| Formula | Space group | Theory | ΔE_f [eV atom⁻¹] |
|---|---|---|---|
| orthorhombic As1 Dy1 Pd1 | Pnma, no. 62 | ML-r²SCAN | -1.31 |
| La2CoSn2Pt2 | P4/mmm | ML-r²SCAN | -0.84 |